Machine-learning estimates, not calculations

Compound, System, Method, Remark, Transition level above valence band (0/-1) [eV]
GaN (gallium nitride), B_Ga-Sr_Ga complex, surrogate HSE06, shallow levels aren't counted, 1.04